Estimates for ideal, clean interfaces

ML-predicted r²SCAN+rVV10 predicts that Hf(101̄1) on a LuMg(110) substrate has an ideal work of separation of 2.92 J m⁻².